## B$_2$AuC (Im-3, No. 204), Ge$_{\mathrm{B}}$ center, in the growth limit that most favours this defect
ML-r2SCAN with HSE06 band edges results
remark: further charges may be stable
defect formation energy at mid-gap: 2.3 eV